# Predictions of a model fitted to DFT for known or invented materials (not first-principles results)

When As8Hf3Zr9 in P-31c is calculated with ML-DFT (r2SCAN), the highest plasma frequency is 2.62 eV.
When Fe3SiV2 in P63/mmc is calculated with ML-DFT (r2SCAN), the highest plasma frequency is 2.55 eV.
When Ca3In4 in R-3 is calculated with ML-DFT (r2SCAN), the highest plasma frequency is 3.60 eV.
When Ag2Au3Cu3Pb2Sn20 in I4/mcm is calculated with ML-DFT (r2SCAN), the highest plasma frequency is 4.55 eV.
We ran ML-r2SCAN+rVV10 on BaLa2Bi2 in R-3m and found that its highest plasma frequency is 1.71 eV.
When NiRh2Sb3 in P-6m2 is calculated with ML-r2SCAN+rVV10, the highest plasma frequency is 5.74 eV.
We ran ML-DFT (r2SCAN) on IrPPd4Tl in Cmcm and found that its highest plasma frequency is 4.26 eV.
When CaNi2Sr3 in C2/m is calculated with ML-r2SCAN+rVV10, the highest plasma frequency is 2.31 eV.
When Sc4CoAu in C2/c is calculated with ML-DFT (r2SCAN), the highest plasma frequency is 2.19 eV.
We ran ML-DFT (r2SCAN) on CTiVZn in P-3m1 and found that its highest plasma frequency is 3.39 eV.
When Ba3Sr2Pt2 in C2/m is calculated with ML-DFT (r2SCAN), the highest plasma frequency is 2.17 eV.
When AgCEu2Ga in P4/mmm is calculated with ML-DFT (r2SCAN), the highest plasma frequency is 3.32 eV.
When B4PdTa in Pbam is calculated with ML-DFT (r2SCAN), the highest plasma frequency is 4.21 eV.
We ran ML-DFT (r2SCAN) on Ac2InNi3SSe3 in Cmm2 and found that its highest plasma frequency is 2.03 eV.
When GaNb3Ti8 in P3m1 is calculated with ML-DFT (r2SCAN), the highest plasma frequency is 1.95 eV.
When Ba3Ni4Pd2Zn27 in I-4 is calculated with ML-DFT (r2SCAN), the highest plasma frequency is 3.30 eV.
When CrMo8V3 in Immm is calculated with ML-DFT (r2SCAN), the highest plasma frequency is 6.36 eV.
When Ce8Ga2MoRh4 in P63mc is calculated with ML-DFT (r2SCAN), the highest plasma frequency is 1.21 eV.
We ran ML-DFT (r2SCAN) on NiRh3V2 in Cmmm and found that its highest plasma frequency is 4.38 eV.
We ran ML-DFT (r2SCAN) on CaRuSrZn2 in P4/mmm and found that its highest plasma frequency is 4.40 eV.
We ran ML-DFT (r2SCAN) on C2CoLuRu2Sn5 in R-3m and found that its highest plasma frequency is 3.84 eV.
When HfNdRhTa in Pnma is calculated with ML-DFT (r2SCAN), the highest plasma frequency is 3.32 eV.
We ran ML-DFT (r2SCAN) on HfIn11La4Nb4Ta6 in I4/mmm and found that its highest plasma frequency is 3.25 eV.
When Ge2PdSn6 in P-62m is calculated with ML-DFT (r2SCAN), the highest plasma frequency is 5.86 eV.